{"formula": "amorphous Sc0.5Sr0.5O0.91N0.23/GaN interface", "xc": "ML-r2SCAN with hybrid band edges", "remark": "a learned potential made the glass; this method failed a lab check", "electron barrier [eV]": 1.19}
{"formula": "ordered MgTe0.5S0.5", "sg": "P-4m2, tetragonal", "case": "S self-interstitial", "xc": "ML-HSE06 hybrid DFT", "remark": "further charges may be stable", "transition level above valence band (+1/0) [eV]": 0.36}
{"formula": "Th3Te6Pt13", "sg": "Pm-3m", "xc": "ML-r2SCAN meta-GGA", "bulk modulus [GPa]": 97}
{"formula": "Cu2SnO4", "sg": "Imma", "xc": "ML-r2SCAN+rVV10", "mean lattice thermal conductivity with one isotope of each element at 300 K by the Boltzmann equation in r2SCAN [W/(m K)]": 15.4}
{"formula": "LiNdS2", "sg": "Pnma", "xc": "ML-r2SCAN meta-GGA", "static dielectric constant": 15.1}
{"formula": "La3MoO6", "sg": "P1", "xc": "ML-HSEsol", "formation energy [eV per atom]": -3.18}
{"formula": "C8H6CdClN3O3S", "sg": "P2_1, monoclinic", "xc": "ML-r2SCAN+rVV10", "hole mass [m_e]": 6.1}
{"formula": "YB12 on AlGaN2(000-1)", "xc": "ML-r2SCAN with HSE06 band edges", "remark": "this method failed a lab check", "electron barrier [eV]": 0.68}